compound; space group; case; method; remark; result
Cu2ZnGeS4; I-42m; Mn on Cu's site; an ML model of the study of a defect (r2SCAN, against HSE06's band edges); further charges may be stable; ΔEf of the defect at midgap under optimal growth conditions for its formation 0.6 eV
CdS₀.₅₆₂₅Se₀.₄₃₇₅/In₀.₆₂₅Al₀.₃₁₂₅Ga₀.₀₆₂₅As heterojunction, pseudomorphic on InP(110); -; -; ML-HSE06 + spin-orbit coupling; this method failed a lab check; valence band offset (CdS₀.₅₆₂₅Se₀.₄₃₇₅ relative to In₀.₆₂₅Al₀.₃₁₂₅Ga₀.₀₆₂₅As) -1.0 eV
MnTa₂Y₂SO₈; No. 3; (010) facet, from the bulk band edges; ML-r2SCAN+U; -; valence band maximum below the vacuum level 5.9 eV
silver(110)/ML WSSe (S side down); -; -; ML-r2SCAN+rVV10 with HSE06 band edges; this method failed a lab check; n-type Schottky barrier height 0.3 eV
tantalum nitride (100)/ML gallium(II) sulfide; -; -; ML-r2SCAN+rVV10 with HSE06 band edges; this method failed a lab check; n-type Schottky barrier height 0.7 eV
Hf₄Zr₃N₄; No. 164; -; ML-r²SCAN; -; estimated band gap 0.0 eV
SnLaAgS3; Cmcm; at 300 K; ML-r2SCAN+rVV10; -; lattice thermal conductivity without isotope scattering 0.8 W m⁻¹ K⁻¹
Ta3N5; C2/c; interstitial N; ML-HSE06; further charges may be stable; (0/1−) CTL above the VBM 1.6 eV